{"formula": "Zr6Si4B2Ru3Pt3", "sg": "R-3m", "xc": "ML-DFT-r2SCAN", "formation energy [eV per atom]": -0.99}
{"formula": "In0.125Ga0.875As0.8125P0.1875/InP on Al0.0625Ga0.9375Sb(001)", "xc": "ML-HSE06 + SOC", "remark": "this method failed a lab check", "hole barrier from the first layer into the second [eV]": 0.51}
{"formula": "Ti4ReWC6", "sg": "R-3m", "xc": "ML-DFT-r2SCAN", "shear modulus [GPa]": 219}
{"formula": "Hg3Te2Se", "sg": "C2", "xc": "ML-r²SCAN+rVV10", "shear modulus [GPa]": 12.3}